Predictions of a model fitted to DFT for known or invented materials (not simulated directly):

With ML-r2SCAN+U, we obtain for SmWO3 [I-4] a phonon cutoff frequency of 690 cm-1. Calculations on Mg4P6N12S [P-6, hexagonal] with ML-r²SCAN yield a phonon cutoff frequency of 1231 cm-1. Calculations on LiCa3TaO6 [R-3c, rhombohedral] with ML-r²SCAN yield a phonon cutoff frequency of 780 cm-1. Calculations on MgZr3Co2Te2S8 [P-1, triclinic] with ML-r2SCAN+rVV10 yield a phonon cutoff frequency of 377 cm-1. Calculations on Ti2PtO6 [P21/m, monoclinic] with ML-r²SCAN yield a phonon cutoff frequency of 829 cm-1. Calculations on CaGd2Ge4O12 [Cmme] with ML-r²SCAN yield a phonon cutoff frequency of 914 cm-1. Calculations on Ba10Ta7VO30 [P-1, triclinic] with ML-r²SCAN yield a phonon cutoff frequency of 897 cm-1. With ML-r2SCAN+U+rVV10, we obtain for Cs2MoAt6 [Fm-3m, cubic] a phonon cutoff frequency of 187 cm-1. Calculations on SrSi (strontium monosilicide) [Pnma, orthorhombic] with ML-r²SCAN yield a phonon cutoff frequency of 344 cm-1. Calculations on Mn2FeGe [P4/mmm, tetragonal] with ML-r²SCAN yield a phonon cutoff frequency of 293 cm-1. Calculations on Ta3GeB [Cmcm, orthorhombic] with ML-r²SCAN yield a phonon cutoff frequency of 682 cm-1. Calculations on SrBaLaBiO6 [P-1, triclinic] with ML-r²SCAN yield a phonon cutoff frequency of 639 cm-1. With ML-r2SCAN+U, we obtain for K2FeP2O7 [P-421m, tetragonal] a phonon cutoff frequency of 1211 cm-1. Calculations on Fr2Rb3F5 [I-42m, tetragonal] with ML-r²SCAN yield a phonon cutoff frequency of 285 cm-1. Calculations on LaPbIrO6 [P-31c, trigonal] with ML-r²SCAN yield a phonon cutoff frequency of 671 cm-1. Calculations on Ca(AsF6)2 (calcium hexafluoroarsenate) [P-4m2, tetragonal] with ML-r2SCAN+rVV10 yield a phonon cutoff frequency of 779 cm-1.